Estimates from a network trained on simulations for real and hypothetical materials (not simulated directly).

| compound | method | remark | estimated E_Tauc [eV] |
|---|---|---|---|
| melt-quenched amorphous SnO2-In2O3-Sc2O3-MgO (molar ratio 59.8:13.4:8.5:18.3) | ML-r²SCAN with HSE06's shift | a learned potential made the glass; this method failed a lab check | 2.80 |
| melt-quenched amorphous Te44Ge36Se20 | ML-r²SCAN with HSE06's shift | a learned potential made the glass; this method failed a lab check | 0.65 |